ML-PBEsol with spin–orbit coupling predicts that Ca₂Cu (space group Pnma) has a bulk resistivity at room temperature of 19.5 uOhm cm.
ML-DFT (r2SCAN) gives YGa₂Ge (space group P4/mmm) a compression modulus of 74 GPa.
ML-r2SCAN+rVV10 gives amorphous Te-Se-Ge (24 at.% Se and 13 at.% Ge, balance Te) (remark: a learned potential made the glass) a volumetric mass density of 5.23 g/cm^3.
ML-r2SCAN, quasi-harmonic to first order gives BaFe₃Ge₂ (space group P6₃/mmc) a r²SCAN orientation-averaged coefficient of linear thermal expansion at 300 K of 13.9 ppm/°C.
ML-r2SCAN with HSE06 band edges predicts that N on O's site in BaZnP2O7 (space group P-1) (remark: further charges may be stable) has a (0/−) CTL above the VBM of 2.37 eV.
ML-DFT (r2SCAN) predicts that the (331) surface of Co7Zn (space group Fm-3m) has a surface energy per unit area of 2.36 J/m2.
ML-DFT (r2SCAN) predicts that Ba₅Ca₃Zn₁₁Pd₄ (space group Pmc2₁) has an estimated E_gap of 0.00 eV.
ML-DFT (r2SCAN) predicts that Y₄MgFe₆W (space group P6₃/mmc) has a compression modulus of 88 GPa.